Surrogate-model predictions

With estimated HSE06 hybrid DFT, we obtain for a complex of P substituting for N and a vacancy on the Al sublattice (P$_{\mathrm{N}}$–V$_{\mathrm{Al}}$) in AlN a binding energy (positive if they attract) (P_N(0) + v_Al(-2) → P_N–v_Al(-2)) of 1.89 eV.
With ML-estimated HSE06 hybrid DFT, we obtain for a complex of Ru substituting for Ge and an interstitial H atom (Ru$_{\mathrm{Ge}}$–H$_{\mathrm{i}}$) in zinc-blende SiGe [F-43m, no. 216] (modeled as an ordered alloy) a binding energy (positive if they attract) (Fermi level at the conduction band's bottom) of 0.82 eV.
With estimated HSE06 hybrid DFT, we obtain for a complex of B substituting for Al and Be substituting for Al (B$_{\mathrm{Al}}$–Be$_{\mathrm{Al}}$) in corundum (Al$_2$O$_3$) (remark: shallow levels aren't counted) a transition level above valence band (+2/+1) of 0.6 eV.
With ML-predicted HSE06 hybrid DFT, we obtain for a complex of Mn substituting for Zr and a vacancy on the Zr sublattice (Mn$_{\mathrm{Zr}}$–V$_{\mathrm{Zr}}$) in monoclinic ZrO$_2$ a binding energy (positive if they attract) (Fermi level at the conduction band's bottom) of -1.33 eV.
With ML-estimated HSE06 hybrid DFT, we obtain for Nb on Hf's site next to interstitial Cu in monoclinic HfO2 [P21/c] (remark: shallow levels aren't counted) a transition level above valence band (+1/0) of 4.09 eV.
With ML-predicted HSE06 hybrid DFT, we obtain for a complex of Mg substituting for Ga and Na substituting for Ga (Mg$_{\mathrm{Ga}}$–Na$_{\mathrm{Ga}}$) in β-Ga$_2$O$_3$ [C2/m, no. 12] a binding energy (positive if they attract) (Mg_Ga(-1) + Na_Ga(0) → Mg_Ga–Na_Ga(-1)) of 0.36 eV.
Calculations on a complex of an interstitial C atom and an interstitial Cr atom (C$_{\mathrm{i}}$–Cr$_{\mathrm{i}}$) in tetragonal rutile SnO$_2$ with estimated HSE06 hybrid DFT yield a binding energy (positive if they attract) (between neutral defects) of 1.77 eV.
With surrogate HSE06 hybrid DFT, we obtain for F on O's site next to W on La's site in hexagonal La2O3 [P-3m1] a binding energy (positive if they attract) (F_O(-1) + W_La(-3) → F_O–W_La(-4)) of 0.77 eV.
Calculations on a complex of Al substituting for C and F substituting for Si (Al$_{\mathrm{C}}$–F$_{\mathrm{Si}}$) in 4H-SiC [P6$_3$mc, no. 186] with surrogate HSE06 hybrid DFT yield a binding energy (positive if they attract) (Al_C(+1) + F_Si(+1) → Al_C–F_Si(+2)) of 3.44 eV.
With ML-predicted r2SCAN meta-GGA, we obtain for diffusion of interstitial As in rhombohedral AlLaO$_3$ (charge state -1) a migration barrier of 0.96 eV.
Calculations on Hf migration by the interstitial mechanism in Si3N4 [P63/m] (β-phase, charge +4) with ML-r2SCAN meta-GGA yield a migration barrier of 0.65 eV.
Calculations on Al on Ti's site next to Si on Ti's site in anatase TiO2 [I41/amd] with ML-predicted HSE06 hybrid DFT yield a binding energy (positive if they attract) (Al_Ti(-1) + Si_Ti(0) → Al_Ti–Si_Ti(-1)) of 0.19 eV.
Calculations on Be on B's site next to interstitial O in h-BN [P63/mmc] with estimated HSE06 hybrid DFT (remark: shallow levels aren't counted) yield a transition level above valence band (-1/-3) of 4.23 eV.
Calculations on a complex of In substituting for Ge and Mg substituting for Ge (In$_{\mathrm{Ge}}$–Mg$_{\mathrm{Ge}}$) in quartz-type GeO$_2$ with ML-predicted HSE06 hybrid DFT yield a binding energy (positive if they attract) (Fermi level at mid-gap) of 0.65 eV.
Calculations on Zn on Sn's site next to interstitial Co in alpha-SnO [P4/nmm] with ML-predicted HSE06 hybrid DFT yield a binding energy (positive if they attract) (Zn_Sn(-1) + Co_i(+1) → Zn_Sn–Co_i(0)) of 1.33 eV.
With surrogate HSE06 hybrid DFT, we obtain for a complex of La substituting for Zr and a vacancy on the Hf sublattice (La$_{\mathrm{Zr}}$–V$_{\mathrm{Hf}}$) in ZrHfO$_4$ [Pc, no. 7] (modeled as an ordered alloy) a binding energy (positive if they attract) (between neutral defects) of 1.36 eV.
With ML-HSE06 hybrid DFT, we obtain for a complex of Lu substituting for Be and N substituting for O (Lu$_{\mathrm{Be}}$–N$_{\mathrm{O}}$) in bromellite (BeO) a binding energy (positive if they attract) (Lu_Be(+1) + N_O(0) → Lu_Be–N_O(+1)) of 0.54 eV.
Calculations on a complex of Fe substituting for Ga and Sr substituting for In (Fe$_{\mathrm{Ga}}$–Sr$_{\mathrm{In}}$) in CuAu-type GaInAs$_2$ (modeled as an ordered alloy) with ML-HSE06 hybrid DFT (remark: shallow levels aren't counted) yield a transition level above valence band (0/-1) of 0.15 eV.
With surrogate HSE06 hybrid DFT, we obtain for a complex of F substituting for O and Nb substituting for In (F$_{\mathrm{O}}$–Nb$_{\mathrm{In}}$) in bixbyite In$_2$O$_3$ a binding energy (positive if they attract) (F_O(+1) + Nb_In(+2) → F_O–Nb_In(+3)) of -0.78 eV.
With ML-HSE06 hybrid DFT, we obtain for Mn on C's site next to interstitial Li in C [Fd-3m] a binding energy (positive if they attract) (between neutral defects) of 3.42 eV.
Calculations on a complex of B substituting for In and a vacancy on the P sublattice (B$_{\mathrm{In}}$–V$_{\mathrm{P}}$) in InP with surrogate HSE06 hybrid DFT yield a binding energy (positive if they attract) (between neutral defects) of 0.25 eV.
With ML-estimated HSE06 hybrid DFT, we obtain for a complex of an Ag substitutional and a N substitutional (Ag$_{\mathrm{Ge}}$–N$_{\mathrm{Ge}}$) in Ge a binding energy (positive if they attract) (Ag_Ge(-1) + N_Ge(+1) → Ag_Ge–N_Ge(0)) of 1.65 eV.
Calculations on As on N's site next to S on O's site in Si2N2O [Cmc21] with ML-predicted HSE06 hybrid DFT (remark: shallow levels aren't counted) yield a transition level above valence band (+2/+1) of 0.88 eV.
Calculations on a complex of Al substituting for Mg and Ti substituting for Mg (Al$_{\mathrm{Mg}}$–Ti$_{\mathrm{Mg}}$) in MgO with estimated HSE06 hybrid DFT yield a binding energy (positive if they attract) (Fermi level at the conduction band's bottom) of 0.14 eV.
Calculations on As on Zn's site next to B on In's site in InGaZnO4 [P2/m] (an ordered alloy) with estimated HSE06 hybrid DFT yield a binding energy (positive if they attract) (As_Zn(+1) + B_In(0) → As_Zn–B_In(+1)) of 0.44 eV.
Calculations on a complex of Y substituting for Ga and Zn substituting for Ga (Y$_{\mathrm{Ga}}$–Zn$_{\mathrm{Ga}}$) in GaN with ML-estimated HSE06 hybrid DFT yield a binding energy (positive if they attract) (between neutral defects) of 0.12 eV.
Calculations on Fe on Ti's site next to S on O's site in tetragonal SrTiO3 [I4/mcm] with ML-estimated HSE06 hybrid DFT yield a binding energy (positive if they attract) (Fermi level at the conduction band's bottom) of 0.3 eV.
Calculations on Sr on Sc's site next to Ti on Sc's site in cubic Sc2O3 [Ia-3] with ML-predicted HSE06 hybrid DFT (remark: shallow levels aren't counted) yield a transition level below conduction band (+2/+1) of 5.33 eV.
Calculations on Mo on Si's site next to interstitial O in HfSiO4 [I41/amd] with ML-predicted HSE06 hybrid DFT yield a binding energy (positive if they attract) (Mo_Si(+1) + O_i(-2) → Mo_Si–O_i(-1)) of 1.86 eV.
Calculations on H on Si's site next to interstitial Co in diamond cubic Si [Fd-3m] with estimated HSE06 hybrid DFT yield a binding energy (positive if they attract) (Fermi level at mid-gap) of 1 eV.
Calculations on a complex of C substituting for As and an interstitial Co atom (C$_{\mathrm{As}}$–Co$_{\mathrm{i}}$) in GaAs with ML-predicted HSE06 hybrid DFT yield a binding energy (positive if they attract) (Fermi level at the conduction band's bottom) of 0.47 eV.
With ML-estimated HSE06 hybrid DFT, we obtain for a complex of Sc substituting for Si and an interstitial F atom (Sc$_{\mathrm{Si}}$–F$_{\mathrm{i}}$) in low quartz (SiO$_2$) a binding energy (positive if they attract) (Sc_Si(-1) + F_i(-1) → Sc_Si–F_i(-2)) of -0.43 eV.